Q: What does ML-r²SCAN+U give for ZnVWF₈ (I4̄)?
A: The electron effective mass m* is 1.0 mₑ.

Task: estimate the ML-r²SCAN+rVV10 result for MgCl2·H2O (Pnma).
Answer: electron effective mass m* 0.4 mₑ

Q: What does ML-DFT (r2SCAN) give for AuFeMgS₄ (P4₁22)?
A: The electron effective mass m* is 1.1 mₑ.

Q: What does ML-r²SCAN+U give for Ra₂MnB₆O₁₂ (R3̄)?
A: The electron effective mass m* is 0.5 mₑ.

Task: estimate the ML-r²SCAN+U result for Li3Cr2TiS6 (P-1).
Answer: electron effective mass m* 1.6 mₑ

Task: estimate the ML-r²SCAN+rVV10 result for Cs₃Pb₂PaS₆ (C2/m).
Answer: electron effective mass m* 17 mₑ

Q: What does ML-DFT (r2SCAN) give for CsScO₂ (P6₃/mmc)?
A: The electron effective mass m* is 0.6 mₑ.

Task: estimate the ML-r²SCAN+U result for RaSr₃Mn₄O₁₂ (P6̄m2).
Answer: electron effective mass m* 4 mₑ

Q: What does ML-r²SCAN+rVV10 give for Rb2SrCd2Te4 (C2/m)?
A: The electron effective mass m* is 0.27 mₑ.

Q: What does ML-DFT (r2SCAN) give for ThFeH₆ (R3̄m)?
A: The electron effective mass m* is 1.2 mₑ.

Task: estimate the ML-r²SCAN+rVV10 result for P₂₀H₁₇NbO₂ (P1).
Answer: electron effective mass m* 6 mₑ

Q: What does ML-DFT (r2SCAN) give for TlHoW2O8 (C2/c)?
A: The electron effective mass m* is 2.6 mₑ.

Task: estimate the ML-DFT (r2SCAN) result for Ag₆MgF₈ (R3̄).
Answer: electron effective mass m* 0.5 mₑ

Task: estimate the ML-DFT (r2SCAN) result for Be₂MgZrO₆ (Fm3̄m).
Answer: electron effective mass m* 1.3 mₑ

Q: What does ML-r²SCAN+U give for Mg₂MnSe₄ (P4₁22)?
A: The electron effective mass m* is 1.2 mₑ.

Task: estimate the ML-DFT (r2SCAN) result for KGe2N3 (Cmc21).
Answer: electron effective mass m* 0.27 mₑ